Properties predicted by machine learning for real and hypothetical materials (not calculations):

We ran ML-r²SCAN+rVV10 on the (112) facet of PrInSi [No. 109] and found that its surface energy is 0.94 J/m2.